Approximate values: calculated results with some random noise added.

For diffusion of interstitial O in zinc-blende GaP (F$\bar{4}$3m, q=0), the migration barrier for 3D diffusion at the approximate DFT-r2SCAN level of theory is 2.7 eV.
Entry for diffusion of interstitial Zr in 4H-SiC (P6$_{3}$mc, q=+4): approximate DFT-r2SCAN energy barrier for migration within the (0 0 1) plane = 1.37 eV.
As for diffusion of interstitial Zr in zinc-blende InP (F$\bar{4}$3m, q=+4), the migration barrier for 3D diffusion with approximate DFT-r2SCAN comes out at about 3.11 eV.
Checked the approximate DFT-HSE06 migration barrier for 3D diffusion for Ag migration by the interstitial mechanism in SrTiO3 (I4/mcm, tetragonal, charge +2, unpaired electrons: 1) and got 2.08 eV.
Approximate DFT-HSE06 puts the energy barrier for migration within the (0 0 1) plane for diffusion of interstitial Ta in bulk 2H-WS$_{2}$ (P6$_{3}$/mmc, q=0, unpaired electrons: 5) (remark: If the spin changes on the way, to 1 unpaired electrons, the barrier in r2SCAN could be as low as 1.19 eV; If the spin changes on the way, to 1 unpaired electrons, the barrier in HSE06 could be as low as 1.63 eV; If the spin changes on the way, to 3 unpaired electrons, the barrier in r2SCAN could be as low as 1.25 eV; If the spin changes on the way, to 3 unpaired electrons, the barrier in HSE06 could be as low as 1.65 eV) at 2.42 eV.
Approximate DFT-r2SCAN | diffusion of interstitial La in zinc-blende CdTe (F$\bar{4}$3m, q=+3) (remark: The lowest form's or the saddle's largest moves, in the smaller cell and then in HSE06, add up to over 0.8 Å, so HSE06's value is less sure) | migration barrier for 3D diffusion | 1.46 eV
